All results below come from a machine-learned surrogate that estimates what the named method would give; none is a calculation or measurement. Some random noise has been added.

In this work, the neutral binding energy (referenced to the two isolated neutral defects, positive if pairing is favoured) for SiGe containing S at an interstitial site and a single W interstitial as nearest neighbours at the ML-HSE06 level is 0.6 eV.
We report the ML-r2SCAN separation energy per unit area (after relaxation, impurity kept on the side that minimizes the energy) for a layer of Bi(0001) on a substrate of Ga2O3(100) (β-gallia structure) with C at a coverage of 2.17 ML sandwiched between them (remark: not checked against measurements) as 0.1 J/m².
System: an added F atom on top of the layer with Zr at a site normally held by W as its nearest neighbour in monolayer WS2; functional: ML-HSE06; neutral-state binding energy: 1.1 eV.
Result for an interstitial Nb atom in the interfacial region of WNi4 (relaxed from COD 1523560)/Ge(111) (remark: an idealized interface), ML-r2SCAN level, minimum segregation energy (interface minus semiconductor interior, at the most favourable site): about -2.7 eV.
If you need the incremental interstitial binding energy for the complex formed when the Cu_i defect joins the N4V complex in silicon (remark: all defects neutral), ML-HSE06 gives about 0.6 eV.
Our ML-HSE06 estimate of the capture energy (drop in energy on adding one neutral interstitial to the neutral cluster) for one Ni atom in an interstitial position attached to a dopant-vacancy complex of composition Al3V in silicon is about 2.0 eV.
The ML-r2SCAN+rVV10 result for the work of separation after relaxation of Ni(111) on tetragonal zirconia-type ZrO2(001) with 14.2 atoms/nm² of O between them (remark: this method failed a lab check: a work of adhesion's change between two substrates) is about 0.65 J/m².
